Machine-learning estimates, not calculations

Sr(111)/Si-terminated V3Si(111) (A15 structure)
functional: ML-r²SCAN+rVV10
remark: this method has passed no lab check, and failed one on pairs that react
work of separation: 1.7 J m-2

hexagonal Co(10-10) on a fcc Cu(100) substrate
functional: ML-r²SCAN+rVV10
work of separation: 3.6 J m-2

P-3m1 PtSe2(0001) on Pnma TiSi(001)
functional: ML-r²SCAN+rVV10
work of separation: 1.1 J m-2

hexagonal PtSb(10-10) on an orthorhombic YGe3(010) substrate
functional: ML-r²SCAN+rVV10
work of separation: 1.9 J m-2

cubic YZn(110) on a trigonal AlPO4(10-10) substrate
functional: ML-r²SCAN+rVV10
remark: this method failed a lab check: work of separation
work of separation: 1.7 J m-2

cubic Fe3O4(111) on a cubic MgPd(111) substrate
functional: ML-r²SCAN+rVV10
work of separation: 2.1 J m-2

orthorhombic NbB(111) on an orthorhombic PtGe(011) substrate
functional: ML-r²SCAN+rVV10
work of separation: 3 J m-2

hexagonal MoSe2(0001) on a benitoite-type BaTiSi3O9(0001) substrate
functional: ML-r²SCAN+rVV10
work of separation: 0.4 J m-2

NiAs-type RhTe(10-10) on a hexagonal InN(11-20) substrate
functional: ML-r²SCAN+rVV10
remark: this method failed a lab check: work of separation
work of separation: 0.7 J m-2

tetragonal TaP(101) on a monoclinic Zn2V2O7(110) substrate
functional: ML-r²SCAN+rVV10
remark: this method failed a lab check: work of separation
work of separation: 1.7 J m-2

rhombohedral Pt3Te4(0001) on a NiAs-type RhTe(10-10) substrate
functional: ML-r²SCAN+rVV10
work of separation: 0.4 J m-2

inverse perovskite Ti3AlN(110) on a cubic Cs2TeCl6(110) substrate
functional: ML-r²SCAN+rVV10
remark: this method failed a lab check: work of separation
work of separation: 2.4 J m-2